Na2GeS3 is characterized by an ML-estimated thermal conductivity k of 2.10 W/(m K).
K2Mg0.1Cd1.9Te3 is characterized by an ML-estimated E_g of 2.40 electron volts.
SrH6Cl2O11 is characterized by an ML-estimated volume per atom of 10.3 Å³ per atom.
Al0.6Fe1.4O3 is characterized by an ML-estimated thermal expansion coefficient of 10.3 ppm/K.
CsInW2O8 is characterized by an ML-estimated volume per atom of 19.5 Å³ per atom.
InHf2N (P63/mmc) is characterized by an ML-estimated polycrystalline shear modulus of 82 gigapascals.
Rb0.75Cs0.25S is characterized by an ML-estimated E_g of 2.32 electron volts.
InCl3 is characterized by an ML-estimated melting temperature T_m of 690 K.
Zr1.51Zn1.49Ni2 (P42/mnm) is characterized by an ML-estimated polycrystalline shear modulus of 43.3 gigapascals.
Sm0.4Nd1.6O3 is characterized by an ML-estimated highest phonon frequency of 540 cm-1.
GdCs3Cl6 is characterized by an ML-estimated E_g of 5.64 electron volts.
Nb2Fe0.06Co3.94O9 is characterized by an ML-estimated E_g of 2.34 electron volts.